P6Te59S35 glass | ML-r²SCAN+rVV10 (remark: a learned potential made the glass) | density: 4.59 g/cm³
Rh4Ga2Bi3 in I4/mmm, tetragonal, (103) surface plane | ML-r2SCAN | work function: 4.28 eV
Cs3KCu2H8 in P-3m1, trigonal | ML-r2SCAN | predicted band gap: 2.88 eV
MgMoSeO6 in P21212 | an ML model of an optimally tuned hybrid with spin-orbit coupling | predicted band gap: 5.38 eV
Ga7SiAs3S4 in R3m, rhombohedral | ML-r²SCAN+rVV10 | bulk modulus: 52 GPa
amorphous Bi61W34Si5 oxide | ML-r²SCAN+rVV10 (remark: a learned potential made the glass) | density: 7.42 g/cm³
Sr2Te3 in Pnma, orthorhombic, carriers: electrons | ML-HSE06 with spin-orbit coupling where it matters | electron effective mass: 0.37 m_e
Si15N48O14H23 glass (ρ = 2.746 g/cm³) | ML-r²SCAN+rVV10 (remark: a learned potential made the glass) | Young's modulus: 214 GPa
Zn8Cd4Ge3O18 in Imm2, orthorhombic, temperature: 300 | ML-r2SCAN | mean lattice thermal conductivity with one isotope of each element at 300 K by the Boltzmann equation in r2SCAN: 5.1 W/(m K)
Al-terminated Ti2AlN(0001)/In(101) interface | ML-r²SCAN+rVV10 (remark: this method failed a lab check) | work of separation: 1.53 J/m²
HfRh3 on Si(111) | ML-r²SCAN with HSE06 band edges (remark: this method failed a lab check) | electron barrier: 0.60 eV
Zr2Rh–F-terminated diamond(110) interface | ML-r²SCAN with HSE06 band edges (remark: this method failed a lab check) | electron barrier: 0.77 eV
Li2BaSnS4 in Pmn21, orthorhombic, tin-site vacancy (V_Sn) | ML-r²SCAN with HSE06 band edges (remark: further charges may be stable) | transition level above valence band (+1/0): 1.57 eV
amorphous Sb57Zn43 oxide | ML-r²SCAN+rVV10 (remark: a learned potential made the glass) | Young's modulus: 94 GPa
63.9MgO·28.6Ta2O5·7.5Al2O3 glass | ML-r²SCAN+rVV10 (remark: a learned potential made the glass) | density: 6.01 g/cm³
Sr3Mg3CdGeO8 in P21, monoclinic, (001) surface plane, from the bulk band edges | ML-r2SCAN | ionization potential: 4.17 eV